Learned estimates of DFT results (not calculations).

tetragonal GaVMoO6 (P42nm, no. 102) by ML-r2SCAN+U and HSE06 → largest longitudinal g 5 mV m/N